# Predictions of a model fitted to DFT for possibly hypothetical materials

SiGe channel with a BaMgO2 dielectric by ML-r2SCAN with hybrid band edges (remark: a learned potential made the glass; this method failed a lab check) => conduction band discontinuity (barrier for electrons) 1.7 eV
Al0.125Ga0.875As0.1875Sb0.8125/In0.0625Al0.9375Sb on GaSb(001) by ML-HSE06+SOC (remark: this method failed a lab check) => ΔEv (Al0.125Ga0.875As0.1875Sb0.8125 relative to In0.0625Al0.9375Sb) 0.3 eV
Pm-3m VTc(110) on Pnma SnS(100) by ML-r2SCAN+rVV10 with HSE06 band edges (remark: this method failed a lab check) => electron injection barrier 0.3 eV
I4/mcm TiSb2 (110) on I-42d SiO2 (100), fit 2 by ML-r2SCAN+rVV10 (remark: this method failed a lab check) => interfacial work of separation 2.0 J/m²